Estimates for ideal, clean interfaces

ML-r2SCAN+rVV10 run on Rh2O3(100) on a CaWO4(001) substrate finished: work of separation = 2 J m-2